Estimated by a model fitted to DFT

We ran ML-estimated r²SCAN+rVV10 on P42/mnm RuO2(110) on P-421m BaS3(001) (remark: this method failed a lab check: work of separation) and found that its work of separation is 1.3 J/m². We ran ML-estimated r²SCAN+rVV10 on the hexagonal thulium (0001)/A15 Nb₃Te (110) interface and found that its work of separation is 3.3 J/m².